Task: estimate the ML-HSE06 result for Cs₂AsPd₃PtRh (P6̄2m).
Answer: estimated E_gap 0.00 eV